Predictions of a model fitted to DFT for materials that may not exist.

Formula & Space group & System & Functional & Remark & Result \\
\hline
tetragonal Cu$_2$ZnSiTe$_4$(001) grown on hexagonal Sm(0001) & - & - & ML-r²SCAN+rVV10 & this method failed a lab check & interface separation energy 2.32 J/m² \\
a-Ta$_2$O$_5$–Al$_2$O$_3$ (81 mol% Ta$_2$O$_5$, 19 mol% Al$_2$O$_3$) & - & - & ML-r²SCAN with HSE06's shift & a learned potential made the glass; this method failed a lab check & predicted E$_{Tauc}$ 4.75 eV \\
tetragonal BeNb$_4$OsPSi & #140 & - & ML-PBEsol & - & G-modulus 111 GPa \\
Na3Cd3OsO8 & R-3m & neutral O vacancy, O-rich & ML-r2SCAN & - & formation enthalpy 2.38 eV \\
Bi14Te13S8 & R-3 & - & ML-r²SCANh & - & E$_{form}$ -0.35 eV per atom \\
trigonal Pt$_2$Se$_4$Te & #156 & - & ML-HSE06 & - & predicted bandgap energy 0.00 eV \\
tetragonal tin & #141 & isolated Ga solute atom & ML-r2SCAN & - & dissolution energy from the elemental solute 0.26 eV \\
YSc$_{0.25}$In$_{0.75}$O$_3$/PbTiO$_3$ interface grown on Sr$_{0.5}$Pb$_{0.5}$TiO$_3$(001) & - & - & an ML model of a dielectric-dependent hybrid + spin-orbit coupling & this method failed a lab check & CBO (PbTiO$_3$ relative to YSc$_{0.25}$In$_{0.75}$O$_3$) -2.13 eV \\
SrFe2Ge & P63/mmc & (10-10) surface & ML-r2SCAN & - & specific surface energy 1.18 J/m² \\
trigonal HN$_{18}$Na$_{53}$ & #156 & - & ML-HSE06 & - & predicted bandgap energy 0.44 eV \\
monoclinic BaCoO$_5$Ta & #15 & - & ML-r²SCAN+U and HSE06 & - & electronic contribution to the dielectric constant 4.57 \\
AlGaN (Al fraction 0.25)/InAlN (In fraction 0.125) interface grown on AlN(0001) & - & - & ML-HSE06 + spin-orbit coupling & this method failed a lab check & VBO (Al$_{0.25}$Ga$_{0.75}$N relative to In$_{0.125}$Al$_{0.875}$N) 0.28 eV \\
KNbO$_3$/BaSnO$_3$ interface grown on PbHfO$_3$(001) & - & - & an ML model of a dielectric-dependent hybrid + spin-orbit coupling & this method failed a lab check & VBO (KNbO$_3$ relative to BaSnO$_3$) 0.73 eV \\
a-B$_2$O$_3$–SiO$_2$–P$_2$O$_5$ (30.5 mol% B$_2$O$_3$, 47.3 mol% SiO$_2$, 22.1 mol% P$_2$O$_5$) & - & - & ML-r²SCAN+rVV10 & a learned potential made the glass & E-modulus 47.1 GPa \\
YSi on AlGaN2(000-1) & - & - & ML-r²SCAN with HSE06 band edges & this method failed a lab check & n-type barrier height 1.85 eV \\
full-Heusler Co$_2$FeAl(111) grown on hexagonal Be(0001) & - & - & ML-r²SCAN+rVV10 & this method failed a lab check & interface separation energy 4.14 J/m² \\
cubic Au$_3$Co$_2$Sb$_{15}$ & #229 & - & ML-r²SCAN+rVV10 & - & predicted bandgap energy 0.00 eV \\
Sr2NbN3 & C2/c & at 300 K & ML-r2SCAN & - & isotope-pure lattice thermal conductivity (LTC) 2.27 W m-1 K-1 \\
NdP5 & P21/m & at 300 K & ML-r2SCAN & - & isotope-pure lattice thermal conductivity (LTC) 6.1 W m-1 K-1 \\
cubic CaMoO$_6$Sr$_2$ (110) surface & #225 & from the bulk band edges & ML-r2SCAN & - & ionisation energy 5.86 eV \\
tetragonal Mg$_4$Sb$_3$Sr & #123 & - & ML-r2SCAN & - & G-modulus 16.3 GPa \\
rhombohedral MgNbO$_3$ (0001) surface & #146 & - & ML-r2SCAN & - & specific surface energy 1.16 J/m² \\
CuZn(110) bonded to NaCl(110) & - & - & ML-r²SCAN+rVV10 & this method failed a lab check & work of interfacial separation per unit area 0.42 J/m² \\
orthorhombic N$_4$SiSnZn$_2$ & #31 & Li substituting for Zn & ML-DD-RSH-CAM & further charges may be stable & ε(0/−1) − E$_v$ 0.80 eV \\